Properties predicted by machine learning (not simulated directly).

According to ML-r²SCAN, the InP(001)/RhIn interface has a specific interfacial energy of 0.71 J/m². At the ML-r²SCAN level, the BP(001)/PdSi interface shows a specific interfacial energy of 0.97 J/m². At the ML-r²SCAN level, the 4H-SiC(0001)/VPt interface shows a specific interfacial energy of 1.28 J/m². At the ML-r²SCAN level, WB on BAs(001) shows a specific interfacial energy of 2.00 J/m². At the ML-r²SCAN level, the H-terminated diamond(110)/Mo interface shows a specific interfacial energy of 2.19 J/m². At the ML-r²SCAN level, the AlGaN$_2$(000$\bar{1}$)/Nb$_3$Au interface shows a specific interfacial energy of 0.59 J/m². At the ML-r²SCAN level, the c-BN(110)/YAu interface shows a specific interfacial energy of 2.66 J/m². At the ML-r²SCAN level, the CdS(10$\bar{1}$0)/Zr$_3$Cu$_4$Si$_2$ interface shows a specific interfacial energy of -0.35 J/m². According to ML-r²SCAN, the ZnSe(001)/PtIn$_2$ interface has a specific interfacial energy of 0.85 J/m². According to ML-r²SCAN, Y2Au on InAs(001) has a specific interfacial energy of -1.52 J/m². At the ML-r²SCAN level, Ni5Ga3 on Cd2SeTe(001) shows a specific interfacial energy of 1.04 J/m². At the ML-r²SCAN level, the ZnSe(110)/PdGa interface shows a specific interfacial energy of 1.12 J/m². According to ML-r²SCAN, the 3C-SiC(001)/Rh$_3$Se$_8$ interface has a specific interfacial energy of 1.33 J/m². According to ML-r²SCAN, the InAs(110)/La$_2$Ni$_3$ interface has a specific interfacial energy of -1.79 J/m². According to ML-r²SCAN, LuB2 on 4H-SiC(0001) has a specific interfacial energy of 1.18 J/m². At the ML-r²SCAN level, the Si(110)/W$_5$Si$_3$ interface, with Ba segregated at the interface shows a specific interfacial energy of 1.26 J/m². According to ML-r²SCAN, the AlN(10$\bar{1}$0)/RuB$_2$ interface has a specific interfacial energy of 2.39 J/m². At the ML-r²SCAN level, the GaN(0001)/RuSb interface shows a specific interfacial energy of 1.66 J/m². At the ML-r²SCAN level, TiCo3 on SiGe(110) shows a specific interfacial energy of 0.63 J/m². According to ML-r²SCAN, the GaN(000$\bar{1}$)/ZrSi interface has a specific interfacial energy of 0.62 J/m². According to ML-r²SCAN, the InAs(110)/OsO$_2$ interface has a specific interfacial energy of -1.10 J/m². At the ML-r²SCAN level, the GaAs(110)/NiB interface shows a specific interfacial energy of 1.02 J/m². At the ML-r²SCAN level, HfB2 on H-terminated diamond(001) shows a specific interfacial energy of 3.34 J/m². At the ML-r²SCAN level, the diamond(110)/YGa$_2$ interface shows a specific interfacial energy of 3.90 J/m².